Surrogate-model predictions

Q: What does ML-HSE06 give for a chromium interstitial beside boron on the hafnium site in monoclinic HfO2 (P21/c) (remark: shallow levels aren't counted)?
A: The transition level above valence band (-1/-2) is 4.87 eV.